Estimates, from a fitted model

# ML-estimated melting point T_m [K]; ML-estimated heat conductivity [W/m·K]; ML-estimated volume per atom V₀ [Å³/atom]
Gd2Zn | 1163 8.5 26.8
Cd2Si (Fm-3m) | 859 10.5 21.9
KFeI3 | 745 0.70 35.8
Sr3CoAg3I2Br9 | 792 0.410 30.2
K2Ge2O5 (Cc) | 1179 2.49 16.37
CaO2 | 1671 5.5 12.15
NbH4F (P-1) | 501 3.31 9.48
CsCaI3 | 925 0.57 44.7
AlTe | 1198 7.9 29.4
Cs2PbBr6 | 768 0.424 36.3
NbH5 | 481 16.0 7.77
Cs3BiBr6 | 865 0.291 42.3
PrHg2 | 1311 13.3 24.8
EuBi (Fm-3m) | 1530 3.99 35.0
Ag2BeSnSe4 | 1117 0.69 23.9
Pd59Pt41 | 1828 62 14.84